Neural-network predictions for real and hypothetical materials:

AgFe3As2Te2 (space group P-4m2, No. 115) | ML-r2SCAN+rVV10 and r2SCAN | integrated intensity of the strongest infrared absorption band: 439 km/mol
Zn2Zr2Te5 (space group P-3m1) | ML-r2SCAN+rVV10 | E_coh: 3.79 eV per atom
Os2Al (space group P6_3/mmc, No. 194) | ML-r2SCAN+rVV10 | ρ: 16.1 g/cm^3
ScTa6Ge6 (space group Amm2, No. 38) | ML-r²SCAN | universal anisotropy: 0.093